Estimated by a model fitted to DFT

Formula	Functional	Remark	Result
rock salt-type NbN(110)/Pt(111) interface	surrogate r2SCAN+rVV10	this method has passed no lab check, and failed one on pairs that react	interface separation energy 4.32 J/m2
rhenium diboride-type ReB2(11−20)/Ir(111) interface	surrogate r2SCAN+rVV10	this method has passed no lab check, and failed one on pairs that react	interface separation energy 5.28 J/m2
Pm-3m ErMg(111) on C2/m TaAs2(10-1)	surrogate r2SCAN+rVV10	-	work of separation per unit area 2.87 J/m2
P63/mmc Pt2Si3(0001) on P42/mnm FeF2(001)	surrogate r2SCAN+rVV10	this method failed a lab check: work of separation	work of separation per unit area 1.45 J/m2
zinc-blende ZnTe(110)/orthorhombic As2SO6(001)	surrogate r2SCAN+rVV10	-	work of separation per unit area 0.23 J/m2
cubic Fe(110)/rhombohedral RbSmO2(10-14)	surrogate r2SCAN+rVV10	this method failed a lab check: work of separation	work of separation per unit area 1 J/m2
body-centered tetragonal In(001)/anti-ThCr2Si2-type Gd2BiO2(101)	surrogate r2SCAN+rVV10	-	work of separation per unit area 0.72 J/m2
cubic YMg(110)/B2 ErMg(110)	surrogate r2SCAN+rVV10	-	work of separation per unit area 2.23 J/m2